Surrogate-model predictions

| formula | symmetry | case | method | E_bind (energy cost of separating the pair) for Fermi energy at the valence band edge [eV] |
|---|---|---|---|---|
| α-Al2O3 | No. 167 | As-on-O substitution adjacent to a B-on-Al substitution | surrogate HSE06 | 1.93 |